Within ML-DFT-r2SCAN, CuCo2EuGe2 (space group No. 164) is found to have an ε2^inter(1.5 eV) of 19.3.
Within ML-DFT-r2SCAN, ReK4CsO6 (space group No. 12) is found to have a phonon contribution to the Helmholtz free energy (T = 600 K) of -110 meV atom⁻¹.
Within ML-DFT-r2SCAN, BaEuWO5 (space group Pnma) is found to have a cohesive energy of the solid of 6.28 eV per atom.
Ti4K4OI12 (space group No. 8) was studied in ML-r2SCAN+U, where its predicted band-gap energy (incl. SOC) equals 0.99 eV.
Within ML-DFT-r2SCAN, NiCeSi (space group No. 109) is found to have a negative of the ratio of the real to the imaginary part of the permittivity at 633 nm of 0.20.
Within ML-r2SCAN+U, Cu2CoMoO5 (space group C2/m) (at 300 K) is found to have a lattice thermal conductivity κL of 5.0 W/m·K.
Within ML-DFT-HSE06, interstitial nitrogen in ordered In0.25Sc0.75N (space group No. 8) (remark: further charges may be stable) is found to have a trap depth Ec − Et (−1/0) of 1.18 eV.
Within ML-DFT-r2SCAN, B6N (space group No. 63) is found to have a cell volume per atom of 7.56 A^3/atom.
Within ML-DFT-r2SCAN, ZnPd3Hf2 (space group No. 99) is found to have a cohesive energy of the solid of 5.13 eV per atom.
Within ML-DFT-r2SCAN, MgCo3Ni2 (space group No. 123) is found to have a volume-normalized absorption cross section of a small nanosphere in water (700–1350 nm) of 3.85 μm²/μm³.
VSrKOF6 (space group No. 12) was studied in ML-r2SCAN+U, where its ΔEf with SOC equals -3.40 eV per atom.
Within ML-r2SCAN+rVV10, Sc2CeRb3Se6 (space group No. 12) is found to have an energy separation ΔE to the next valence band of 1.233 eV.